# Estimates from a network trained on simulations for real and hypothetical materials

When rhombohedral intermetallic Sc$_{3}$CaPd$_{4}$ (space group R$\bar{3}$m) is calculated with ML-r²SCAN, the lowest plasma frequency is 5.23 eV.